Rough figures, taken from calculations and perturbed at random.

The value we adopt for the approximate HSE06 metastable transition level below conduction band (0/-1) of a nitrogen–vacancy defect pair (N_{O}–V_{Zn}) in wurtzite zinc oxide (remark: N_O–v_Zn can rearrange into a lower defect) is about 0.47 eV.
Property: metastable transition level below conduction band (-2/-3); system: a magnesium–magnesium defect pair (Mg_{Ti}–Mg_{Ti}) in anatase titanium dioxide (#141); approximate HSE06 value: 1.7 eV.
Based on approximate HSE06, the metastable transition level below conduction band (+1/0) for C on N's site next to C on N's site in wurtzite GaN (P63mc) is estimated at 3.00 eV.
Approximate HSE06 metastable transition level below conduction band (0/-1) for an aluminum–yttrium defect pair (Al_{Hf}–Y_{Hf}) in HZO (HfZrO₄) (#7, alloy with ordered site occupancy) (remark: the host may rearrange around Al_Hf–Y_Hf(0)): about 3.8 eV.
The entry for a magnesium–nitrogen defect pair (Mg_{Hf}–N_{O}) in monoclinic hafnium oxide records the approximate HSE06 metastable transition level below conduction band (0/-1) as about 2.83 eV.
For the metastable transition level below conduction band (+4/+3) of an aluminum–chlorine defect pair (Al_{Zr}–Cl_{O}) in monoclinic zirconia (#14) (remark: the host may rearrange around Al_Zr–Cl_O(+4)), approximate HSE06 yields 3.6 eV.
Applied to a vacancy–hydrogen defect pair (V_{O}–Hᵢ) in wurtzite beryllium oxide, approximate HSE06 gives the metastable transition level below conduction band (-1/-2) as about 0.68 eV.
Result for a lanthanum–hydrogen defect pair (La_{Hf}–Hᵢ) in hafnium oxide (HfO₂) (#29), approximate HSE06 level, metastable transition level below conduction band (-1/-2): about 4.17 eV.
What does approximate HSE06 give for the metastable transition level below conduction band (+2/+1) of an aluminum–gallium defect pair (Al_{Mg}–Ga_{Mg}) in magnesium oxide (MgO) (#225)? 0.73 eV.
If you need the metastable transition level below conduction band (+3/+2) for a nitrogen–gallium defect pair (N_{O}–Gaᵢ) in β-gallium oxide (#12), approximate HSE06 gives 3.82 eV.
